Machine-learning estimates, not calculations

We ran surrogate r2SCAN+rVV10 on orthorhombic RuAs2(101)/cubic TbNiSb(100) and found that its work of separation per unit area is 2.42 J m⁻².
We ran surrogate r2SCAN+rVV10 on cubic BaMoO3(110)/orthorhombic CsPbBr3(010) (remark: this method failed a lab check: work of separation) and found that its work of separation per unit area is 0.77 J m⁻².
We ran surrogate r2SCAN+rVV10 on Rh(001) on SnO(001) (litharge structure) (remark: this method failed a lab check: a work of adhesion's change between two substrates) and found that its interface separation energy is 2.38 J m⁻².
We ran surrogate r2SCAN+rVV10 on cubic PtAl(110)/orthorhombic Ag2BaSnS4(001) (remark: this method failed a lab check: work of separation) and found that its work of separation per unit area is 1.2 J m⁻².
We ran surrogate r2SCAN+rVV10 on P-6m2 NbN(10-11) on P-3m1 Zr5Te6(10-11) and found that its work of separation per unit area is 1.95 J m⁻².
We ran surrogate r2SCAN+rVV10 on hexagonal PdTe(10-10)/tetragonal BaS3(100) (remark: this method failed a lab check: work of separation) and found that its work of separation per unit area is 0.38 J m⁻².
We ran surrogate r2SCAN+rVV10 on I4/mmm Pt2Si(100) on F-43m BeTe(110) (remark: this method failed a lab check: work of separation) and found that its work of separation per unit area is 1.13 J m⁻².
We ran surrogate r2SCAN+rVV10 on Ruddlesden-Popper Ca3Ti2O7(100)/trigonal CaSb2O6(10-12) and found that its work of separation per unit area is 1.35 J m⁻².